Q: What does ML-HSE06 + SOC give for the junction between In0.4375Al0.5625As and In0.5625Ga0.4375As0.9375Sb0.0625 (substrate: GaSb(001)) (remark: this method failed a lab check)?
A: The ΔEc (In0.5625Ga0.4375As0.9375Sb0.0625 relative to In0.4375Al0.5625As) is -0.63 eV.

Task: estimate the ML-HSE06 + SOC result for the junction between Al0.1875Ga0.8125N and In0.25Al0.75N (substrate: GaN(10−10)) (remark: this method failed a lab check).
Answer: ΔEc (In0.25Al0.75N relative to Al0.1875Ga0.8125N) -0.15 eV

Task: estimate the ML-HSE06 + SOC result for In0.1875Ga0.8125As/In0.6875Ga0.3125As0.5P0.5 on InP(001) (remark: this method failed a lab check).
Answer: ΔEc (In0.6875Ga0.3125As0.5P0.5 relative to In0.1875Ga0.8125As) 0.06 eV

Task: estimate the ML-HSE06 + SOC result for the junction between In0.875Ga0.125As and Al0.5Ga0.5As (substrate: InP(110)) (remark: this method failed a lab check).
Answer: ΔEc (Al0.5Ga0.5As relative to In0.875Ga0.125As) 0.62 eV

Task: estimate the ML-HSE06 + SOC result for Si0.625Ge0.3125Sn0.0625/Si0.28125Ge0.71875 on Si0.375Ge0.625(001) (remark: this method failed a lab check).
Answer: ΔEc (Si0.28125Ge0.71875 relative to Si0.625Ge0.3125Sn0.0625) 0.23 eV

Task: estimate the ML-HSE06 + SOC result for the junction between MgSe0.75Te0.25 and GaSb (substrate: GaAs0.1875Sb0.8125(001)) (remark: this method failed a lab check).
Answer: ΔEc (GaSb relative to MgSe0.75Te0.25) -0.26 eV

Task: estimate the ML-HSE06 + SOC result for the junction between In0.375Ga0.625As and AlAs (substrate: InP(110)) (remark: this method failed a lab check).
Answer: ΔEc (AlAs relative to In0.375Ga0.625As) 0.76 eV

Task: estimate the ML-HSE06 + SOC result for the junction between In0.3125Ga0.6875P and In0.125Al0.8125Ga0.0625As0.625P0.25Sb0.125 (substrate: GaAs(001)) (remark: this method failed a lab check).
Answer: ΔEc (In0.125Al0.8125Ga0.0625As0.625P0.25Sb0.125 relative to In0.3125Ga0.6875P) -0.13 eV

Q: What does ML-HSE06 + SOC give for the junction between In0.75Ga0.25As0.5625P0.4375 and Al0.8125Ga0.1875As0.1875Sb0.8125 (substrate: In0.8125Al0.1875As(001)) (remark: this method failed a lab check)?
A: The ΔEc (Al0.8125Ga0.1875As0.1875Sb0.8125 relative to In0.75Ga0.25As0.5625P0.4375) is 1.04 eV.

Q: What does ML-HSE06 + SOC give for the junction between Al0.5Ga0.5P and GaAs0.8125P0.1875 (substrate: AlP(001)) (remark: this method failed a lab check)?
A: The ΔEc (GaAs0.8125P0.1875 relative to Al0.5Ga0.5P) is 0.30 eV.

Task: estimate the ML-HSE06 + SOC result for the junction between In0.1875Al0.1875Ga0.625Sb and MgSe0.25Te0.75 (substrate: InAs(001)) (remark: this method failed a lab check).
Answer: ΔEc (MgSe0.25Te0.75 relative to In0.1875Al0.1875Ga0.625Sb) 0.49 eV

Q: What does ML-HSE06 + SOC give for the junction between In0.1875Al0.8125As0.0625P0.9375 and Al0.1875Ga0.8125As (substrate: Hg0.6875Zn0.3125Se(001)) (remark: this method failed a lab check)?
A: The ΔEc (Al0.1875Ga0.8125As relative to In0.1875Al0.8125As0.0625P0.9375) is -0.09 eV.

Q: What does ML-HSE06 + SOC give for InAs0.9375Sb0.0625/InAs0.6875P0.3125 on InAs(001) (remark: this method failed a lab check)?
A: The ΔEc (InAs0.6875P0.3125 relative to InAs0.9375Sb0.0625) is 0.15 eV.

Q: What does ML-HSE06 + SOC give for the junction between Zn0.4375Cd0.5625Se and In0.5625Al0.4375As (substrate: In0.375Al0.625As(001)) (remark: this method failed a lab check)?
A: The ΔEc (In0.5625Al0.4375As relative to Zn0.4375Cd0.5625Se) is 0.32 eV.

Q: What does ML-HSE06 + SOC give for the junction between Al0.75Ga0.25P and In0.125Al0.875P (substrate: ZnS(110)) (remark: this method failed a lab check)?
A: The ΔEc (In0.125Al0.875P relative to Al0.75Ga0.25P) is -0.16 eV.

Q: What does ML-HSE06 + SOC give for the junction between Si0.03125Ge0.96875 and MgS0.5625Se0.4375 (substrate: In0.25Ga0.75As(001)) (remark: this method failed a lab check)?
A: The ΔEc (MgS0.5625Se0.4375 relative to Si0.03125Ge0.96875) is 0.58 eV.

Task: estimate the ML-HSE06 + SOC result for the junction between GaAs0.6875P0.3125 and Ge (substrate: GaAs(110)) (remark: this method failed a lab check).
Answer: ΔEc (Ge relative to GaAs0.6875P0.3125) -0.12 eV

Q: What does ML-HSE06 + SOC give for the junction between In0.875Ga0.125P and Al0.875Ga0.125As0.25Sb0.75 (substrate: In0.5Ga0.5As(001)) (remark: this method failed a lab check)?
A: The ΔEc (Al0.875Ga0.125As0.25Sb0.75 relative to In0.875Ga0.125P) is 0.59 eV.

Q: What does ML-HSE06 + SOC give for the junction between Zn0.5625Cd0.4375S and Si0.90625Sn0.09375 (substrate: GaAs0.625P0.375(001)) (remark: this method failed a lab check)?
A: The ΔEc (Si0.90625Sn0.09375 relative to Zn0.5625Cd0.4375S) is -0.04 eV.

Task: estimate the ML-HSE06 + SOC result for the junction between In0.25Ga0.75Sb and CdSe (substrate: GaSb(001)) (remark: this method failed a lab check).
Answer: ΔEc (CdSe relative to In0.25Ga0.75Sb) -0.52 eV

Task: estimate the ML-HSE06 + SOC result for Si/Si0.75Ge0.25 on Ge(001) (remark: this method failed a lab check).
Answer: ΔEc (Si0.75Ge0.25 relative to Si) 0.20 eV

Q: What does ML-HSE06 + SOC give for the junction between Al0.6875Ga0.3125As0.875P0.125 and In0.375Ga0.625P (substrate: GaAs(001)) (remark: this method failed a lab check)?
A: The ΔEc (In0.375Ga0.625P relative to Al0.6875Ga0.3125As0.875P0.125) is 0.00 eV.

Task: estimate the ML-HSE06 + SOC result for In0.75Al0.25P/In0.75Ga0.25As on AlAs(001) (remark: this method failed a lab check).
Answer: ΔEc (In0.75Ga0.25As relative to In0.75Al0.25P) -0.75 eV

Task: estimate the ML-HSE06 + SOC result for Hg0.6875Cd0.3125S0.8125Se0.1875/In0.0625Ga0.9375As on AlAs(001) (remark: this method failed a lab check).
Answer: ΔEc (In0.0625Ga0.9375As relative to Hg0.6875Cd0.3125S0.8125Se0.1875) 1.05 eV

Task: estimate the ML-HSE06 + SOC result for the junction between AlSb and Cd0.375Mg0.625Se0.8125Te0.1875 (substrate: In0.25Al0.75As(001)) (remark: this method failed a lab check).
Answer: ΔEc (Cd0.375Mg0.625Se0.8125Te0.1875 relative to AlSb) -0.34 eV

Task: estimate the ML-HSE06 + SOC result for the junction between Zn0.5Cd0.5Se and AlP0.625Sb0.375 (substrate: InP(001)) (remark: this method failed a lab check).
Answer: ΔEc (AlP0.625Sb0.375 relative to Zn0.5Cd0.5Se) 0.41 eV

Q: What does ML-HSE06 + SOC give for the junction between AlAs0.8125P0.1875 and In0.5625Ga0.4375P (substrate: In0.0625Al0.9375As(001)) (remark: this method failed a lab check)?
A: The ΔEc (In0.5625Ga0.4375P relative to AlAs0.8125P0.1875) is 0.05 eV.

Q: What does ML-HSE06 + SOC give for the junction between Si0.1875Ge0.8125 and Al0.9375Ga0.0625P (substrate: In0.5Al0.5As(110)) (remark: this method failed a lab check)?
A: The ΔEc (Al0.9375Ga0.0625P relative to Si0.1875Ge0.8125) is 0.18 eV.

Q: What does ML-HSE06 + SOC give for the junction between Hg0.125Zn0.875S0.3125Se0.6875 and AlP0.625Sb0.375 (substrate: AlAs0.25Sb0.75(001)) (remark: this method failed a lab check)?
A: The ΔEc (AlP0.625Sb0.375 relative to Hg0.125Zn0.875S0.3125Se0.6875) is 0.32 eV.

Task: estimate the ML-HSE06 + SOC result for the junction between In0.3125Ga0.6875As and Zn0.375Cd0.625S (substrate: GaAs(001)) (remark: this method failed a lab check).
Answer: ΔEc (Zn0.375Cd0.625S relative to In0.3125Ga0.6875As) -0.01 eV

Q: What does ML-HSE06 + SOC give for the junction between In0.0625Al0.8125Ga0.125N and Al0.4375Ga0.5625N (substrate: Al0.1875Ga0.8125N(10−10)) (remark: this method failed a lab check)?
A: The ΔEc (Al0.4375Ga0.5625N relative to In0.0625Al0.8125Ga0.125N) is -0.21 eV.

Task: estimate the ML-HSE06 + SOC result for the junction between Ge0.90625Sn0.09375 and In0.375Al0.625As0.5P0.5 (substrate: Al0.125Ga0.875As(001)) (remark: this method failed a lab check).
Answer: ΔEc (In0.375Al0.625As0.5P0.5 relative to Ge0.90625Sn0.09375) 0.22 eV